Formula  Space group  System  Method  Remark  Result
triclinic TiHfO4  P-1  Cl substitutional on O  ML-HSE06  further charges may be stable  (1−/0) thermodynamic transition level above the valence band edge 4.59 eV
bilayer CaSeO3  -  -  ML-r2SCAN+rVV10  this method failed a lab check  reversible work of separation per unit interface area 0.311 J m-2
glassy HfO2-SiO2-TiO2 (molar ratio 80:15:5)  -  -  ML-r2SCAN  a learned potential made the glass  zero-frequency dielectric constant 16.3
orthorhombic ZnTbCsSe3  Cmcm  Fe substitutional on Zn  ML-DD-RSH-CAM  further charges may be stable; 4f levels left out  (0/1+) thermodynamic transition level above the valence band edge 1.11 eV
Sr0.5Ca0.5SnO3/Ba0.5Pb0.5ZrO3 on GdScO3(001)  -  -  an ML model of a dielectric-dependent hybrid + spin-orbit coupling  this method failed a lab check  band offset VBM(Sr0.5Ca0.5SnO3) − VBM(Ba0.5Pb0.5ZrO3) -1.38 eV
Mg4P6N12S  I-43m  N and S on each other's sites, charge: 0  ML-r2SCAN  -  energy required to interchange two atoms on nearby lattice sites 4.86 eV
largely disordered AlTl/a-ZrO2 stack  -  -  ML-r2SCAN  a learned potential made the glass; this method failed a lab check  gate electrode EWF 3.62 eV
MnTaNb2S6  P21  -  ML-r2SCAN+rVV10  -  modulus of rigidity 48.6 GPa
CuAu(101) on SrO(001) (rock salt structure)  -  -  ML-r2SCAN+rVV10  this method failed a lab check  interfacial cleavage energy 0.89 J m-2
tetragonal NbSi  I41/a  -  ML-r2SCAN  -  plasma energy 2.67 eV
Mn2GeO4  I4/mmm  -  ML-HSE06  -  high-frequency dielectric constant ε_∞ 4.10
interface of In0.75Ga0.25As with In0.1875Al0.0625Ga0.75As, strained to In0.375Al0.625As (001)  -  -  ML-HSE06 + spin-orbit coupling  this method failed a lab check  band offset VBM(In0.75Ga0.25As) − VBM(In0.1875Al0.0625Ga0.75As) 0.09 eV